Q: What does ML-r²SCAN+rVV10 give for GeBi$_{2}$Se$_{4}$ (R3m) (remark: without LO-TO splitting)?
A: The highest phonon wavenumber at q = 0 (without LO–TO splitting) is 201 cm^-1.

Q: What does an ML model of a dielectric-dependent hybrid + SOC give for the β-AlIn$_{0.25}$Ga$_{0.75}$O$_{3}$/β-Ga$_{2}$O$_{3}$ interface (substrate: β-Al$_{0.75}$Ga$_{1.25}$O$_{3}$(001)) (remark: this method failed a lab check)?
A: The VBM of the first layer relative to the second layer is -0.1 eV.